Approximate values from a learned model for possibly hypothetical materials (not simulated directly).

GeF₂ [C2/c] | ML-r2SCAN+rVV10 and r2SCAN | hole polaron binding 265 meV
La₃CuS₅ [Pnma] | ML-r2SCAN | hole polaron binding 58 meV
Sr₆YScCo₂O₁₂ [R3̄c] | ML-r2SCAN+U | hole polaron binding 257 meV
Ca₅Si₂P₄N₂ [P4/nmm] | ML-r2SCAN | hole polaron binding 54 meV
MgPdTeO₆ [P3̄1c] | ML-r2SCAN | hole polaron binding 223 meV
RaTcH₉ [Cmcm] | ML-r2SCAN | hole polaron binding 150 meV
RaPtWO₆ [P312] | ML-r2SCAN | hole polaron binding 149 meV
GeSiON₂ [P2₁] | ML-r2SCAN | hole polaron binding 303 meV
Sr₃Tb₄Cd₃O₁₂ [R3] | ML-r2SCAN | hole polaron binding 273 meV
KNdPbO₃ [C2/m] | ML-r2SCAN | hole polaron binding 228 meV
ScGa₇N₈ [Cm] | ML-r2SCAN | hole polaron binding 132 meV
Bi₃InSi₆O₁₈ [P3] | ML-r2SCAN+rVV10 and r2SCAN | hole polaron binding 297 meV
CoGeSiN₃ [P2₁] | ML-r2SCAN | hole polaron binding 91 meV
Sc₂Te₃ [P3̄1c] | ML-r2SCAN+rVV10 and r2SCAN | hole polaron binding 13.1 meV
Y₂SeS₂ [R3̄m] | ML-r2SCAN+rVV10 and r2SCAN | hole polaron binding 60 meV
GdInV₂O₈ [I4̄m2] | ML-r2SCAN | hole polaron binding 301 meV
Ba₂NiH₅ [I4mm] | ML-r2SCAN | hole polaron binding 89 meV
antifluorite Be₂C | ML-r2SCAN | hole polaron binding 73 meV
MgZr2O5 [P43212] | ML-r2SCAN | hole polaron binding 366 meV
Sc₂Th₃N₆ [C2/m] | ML-r2SCAN | hole polaron binding 111 meV
Ag2Mn2GeS6 [C2/m] | ML-r2SCAN+rVV10 and r2SCAN | hole polaron binding 27.6 meV
Ba2In3BSe13 [Pnma] | ML-r2SCAN+rVV10 and r2SCAN | hole polaron binding 39 meV
Sr3NCl3 [Pm-3m] | ML-r2SCAN+rVV10 and r2SCAN | hole polaron binding 159 meV
LiTlS₂ [I4₁/amd] | ML-r2SCAN | hole polaron binding 57 meV